Surrogate-model predictions

{"compound": "θ-Al2O3", "system": "interstitial Be as a nearest neighbour of the Cd-on-Al substitution", "method": "ML-predicted HSE06", "E_B (neutral) [eV]": 4.38}
{"compound": "zinc-blende GaP", "system": "extra Mn atom between lattice sites next to Nb substituting for Ga", "method": "surrogate HSE06", "remark": "shallow levels aren't counted", "ε(0/-1) − E_V [eV]": 1.89}
{"compound": "InGaZnO4", "space_group": "P2/m", "system": "Be_Zn-Hf_In complex, an ordered alloy", "method": "ML-predicted HSE06", "charge-neutral pair binding energy [eV]": 0.1}
{"compound": "bixbyite Y2O3", "system": "substitutional phosphorus on the oxygen sublattice next to a C_i interstitial", "method": "estimated HSE06", "remark": "shallow levels aren't counted", "ε(+8/+7) referenced to the valence band edge [eV]": 0.83}
{"compound": "A-type La2O3", "system": "C on O's site next to C on O's site", "method": "ML-HSE06", "remark": "shallow levels aren't counted", "+2/0 transition level relative to the CBM (downward) [eV]": 1.93}
{"compound": "3C-SiC", "system": "1NN complex of the Ge_Si substitutional defect with Se at a site normally held by C", "method": "surrogate HSE06", "complex binding energy, Ge_Si(0) + Se_C(+2) → Ge_Si–Se_C(+2) [eV]": -0.09}
{"compound": "diamond cubic Si", "system": "interstitial Cu next to interstitial N", "method": "surrogate HSE06", "remark": "shallow levels aren't counted", "+2/+1 ionization level above the VBM [eV]": 0.01}
{"compound": "zinc-blende ZnS", "system": "F on S's site next to Ga on S's site", "method": "surrogate HSE06", "binding energy of the neutral pair [eV]": 2.31}